| Formula | Symmetry | Theory | Result |
|---|---|---|---|
| Sn2ZnMg2 | C2/m, #12 | ML-r2SCAN | unscreened Drude plasma frequency ħω_p 4.60 eV |
| Zn3NaBaK2CsS6 | P21/c, #14 | ML-r²SCAN+rVV10 | energy separation between the two highest valence bands 0.005 eV |